Rough figures, taken from calculations and perturbed at random

| Formula | System | Method | Remark | Transition level above valence band (+1/0) [eV] |
|---|---|---|---|---|
| monoclinic hafnium(IV) oxide | C(O)-C(O) associate | approximate HSE06 | a level of C_O–C_O may be missing | 3.77 |